Compound & Space group & System & Functional & Remark & Result \\
\hline
Ba₇Pb₂Be₆Ti₈O₃₁ & P2 & - & ML-r²SCAN & - & estimated band gap 2.56 eV \\
melt-quenched amorphous Zr₀.₃₉Hf₀.₂₉Ta₀.₁₇Sc₀.₁₅Ox & - & - & ML-r²SCAN & a learned potential made the glass & static dielectric constant 21.3 \\
ZnAl₂SnO₆ & C2/m & oxygen vacancy (V_O) diffusion, ion charge: -2, path: the easiest & ML-r2SCAN on a learned potential's paths & - & migration barrier 1.08 eV \\
Ba₂SrS₃ & Immm & - & ML-r2SCAN+rVV10 & - & shear modulus 28.9 GPa \\
LaPO₄ & I4₁/a & - & ML-r²SCAN & - & static dielectric constant 13.1 \\
Ba4Ta2O9 & P63/m & W on Ta's site & ML-DD-RSH-CAM & further charges may be stable & transition level above valence band (+1/0) 5.08 eV \\
Na₂SnWO₆ & P2₁/c & - & ML-r²SCAN & - & electron effective mass 1.05 m_e \\
La2CoCuN & I-4m2 & - & ML-r²SCAN & - & bulk modulus 85 GPa \\